Machine-learning estimates, not calculations

Crystal, Symmetry, System, Functional, Remark, Result
diamond cubic Si, Fd-3m, "vanadium (V, which isn't a vacancy) on Si's site next to interstitial Cl", ML-HSE06 hybrid DFT, shallow levels aren't counted, (2+/+) thermodynamic transition level above the valence band edge 0.11 eV
4H-SiC, -, Ti occupying one C site and S on the C sublattice on neighbouring sites, ML-HSE06, -, binding energy of the pair in charge state +3 -0.43 eV
bixbyite Y2O3, -, Si_Y substitution paired with a Zn atom occupying an Y site, ML-estimated HSE06, -, binding energy (positive if they attract) (Si_Y(+1) + Zn_Y(0) → Si_Y–Zn_Y(+1)) 0.95 eV
ZnTe, F-43m, "-1 state of vacancy-mediated W_Zn (V_Zn partner), zinc-blende", ML-HSE06, -, hopping barrier for long-range diffusion 1.85 eV